Estimated by a model fitted to DFT

When a LaZn5(11-21) [P6/mmm]/Mo3B2(100) [P4/mbm] junction is calculated with estimated r2SCAN+rVV10, the interfacial work of separation is 3.5 J/m². When C2/c Cu6Sn5(110) on Pm-3m TmAu(111) is calculated with estimated r2SCAN+rVV10, the interfacial work of separation is 2.5 J/m². When Ce(111) on Sc-ended ScB2(11−21) (aluminium diboride structure) is calculated with estimated r2SCAN+rVV10 (remark: this method has passed no lab check, and failed one on pairs that react), the interfacial work of separation is 2.1 J/m². We ran estimated r2SCAN+rVV10 on P63/mmc Pt2B(0001) on C2/m Zn2V2O7(111) (remark: this method failed a lab check: work of separation) and found that its interfacial work of separation is 1.3 J/m². We ran estimated r2SCAN+rVV10 on an YSi(010) [Cmcm]/HfO2(10-1) [P21/c] junction (remark: this method failed a lab check: work of separation) and found that its interfacial work of separation is 1.3 J/m². When Ba(110) in contact with LiNbO3(11−20) is calculated with estimated r2SCAN+rVV10 (remark: this method failed a lab check: a work of adhesion's change between two substrates), the interfacial work of separation is 1.5 J/m². When a Ra(110) [Im-3m]/V5Si3(110) [I4/mcm] junction is calculated with estimated r2SCAN+rVV10, the interfacial work of separation is 1.8 J/m². We ran estimated r2SCAN+rVV10 on a Cu3Ge(001) [Pmmn]/Rh(100) [Fm-3m] junction and found that its interfacial work of separation is 4.2 J/m².